Neural-network predictions for known or invented materials:

When Zn7InGa2 (I4/mmm) is calculated with ML-r²SCAN, the interband ε2 (5 eV) is 1.93.

When P-Cu2MoS4 is calculated with ML-r2SCAN+rVV10 and r2SCAN, the elastic constant (C33) is 25 GPa.

When monoclinic Sc3Cu2Pd4 (C2/m) is calculated with ML-r²SCAN, the elastic constant (C44) is 47.5 GPa.

We ran ML-r²SCAN on monoclinic SbO(VO4) (C2/c) and found that its strongest infrared line is 830 cm-1.

When triclinic Fr2Rb2SeSO4F8 (P-1) is calculated with ML-r2SCAN shifted to the HSE06 gap, the birefringence at long wavelengths is 0.053.

When tetragonal Ba3Dy2O5I2 (I4/mmm) is calculated with ML-HSE06 (remark: 4f levels left out), the predicted least direct gap is 4.82 eV.

We ran ML-r2SCAN+rVV10 on Cs2PaUS6 (Fm-3m) and found that its largest spin moment within a sphere is 1.09 μB.

We ran ML-r²SCAN on tetragonal Mn2Pt9P (P4/mmm) and found that its states at Fermi level is 0.70 per eV per atom.

We ran ML-r²SCAN on cubic Y4MgCu (F-43m) and found that its absorption of a small sphere in water (400 to 700 nm) is 21.3 μm²/μm³.

We ran ML-r²SCAN on triclinic Li2CaMo6Se8 (P-1) and found that its highest polar longitudinal frequency is 346 cm-1.

We ran ML-r²SCAN on Ti2Pd2Pb (P4/mbm) and found that its Debye temperature is 278 K.

We ran ML-r²SCAN on monoclinic ScCoZn3 (P21/m) and found that its states at Fermi level with spin-orbit coupling is 0.429 per eV per atom.